Rough figures, taken from calculations and perturbed at random

{"formula": "gallium(III) arsenide", "case": "defect pair of Zn replacing Ga and Cu replacing Ga", "xc": "approximate HSE", "binding energy (n-type limit, E_F = E_c, positive = bound) [eV]": -0.67}
{"formula": "monoclinic gallia", "case": "defect pair of a Li interstitial defect and N replacing O", "xc": "approximate HSE", "(+/0) defect level above the top of the valence band [eV]": 1.83}
{"formula": "zinc-blende GaP", "sg": "F-43m", "case": "S on P's site next to Zn on Ga's site", "xc": "approximate HSE", "binding energy (S_P^{+} + Zn_Ga^{-} → (S_P-Zn_Ga)^{0}, positive = bound) [eV]": 0.56}
{"formula": "fluorite-type calcium fluoride", "sg": "Fm-3m, cubic", "case": "Sc–vacancy pair moving on the Ca sublattice, q = -1", "xc": "approximate r²SCAN", "3D migration barrier [eV]": 2.13}